Task: estimate the ML-DFT-PBEsol result for WHfC2(103) surface in I4_1/amd.
Answer: surface energy per unit area 2.0 J m⁻²

Task: estimate the ML-r2SCAN+rVV10 result for As (arsenic) in C2/m.
Answer: K0 24 GPa